Estimates for ideal, clean interfaces

crystal & theory & remark & work of separation per unit area [J/m^2] \\
\hline
trigonal MgI2(0001) with a fcc Th(100) overlayer & surrogate r²SCAN+rVV10 & this method failed a lab check: work of separation & 0.33 \\
P63/mcm Mn5Ge3(10-10) on Fm-3m InTe(110) & surrogate r²SCAN+rVV10 & - & 1.32 \\
tetragonal Cu2ZnSnSe4(100) with a cubic ScPt3(100) overlayer & surrogate r²SCAN+rVV10 & this method failed a lab check: work of separation & 2.37 \\
I41/amd Sn(110) on P21/m MoTe2(001) & surrogate r²SCAN+rVV10 & - & 0.46 \\
P63mc GaN(0001)A on P-3m1 MgBr2(0001) & surrogate r²SCAN+rVV10 & - & 0.39 \\
orthorhombic ZnGeN2(010) with a D022 NbGa3(001) overlayer & surrogate r²SCAN+rVV10 & this method failed a lab check: work of separation & 2.31 \\
hexagonal Ti(0001) with a Mn5Si3-type Y5Si3(10-10) overlayer & surrogate r²SCAN+rVV10 & - & 3.26 \\
P4/mbm Mo3B2(201) on R-3m Sr2NI(10-14) & surrogate r²SCAN+rVV10 & this method failed a lab check: work of separation & 1.21 \\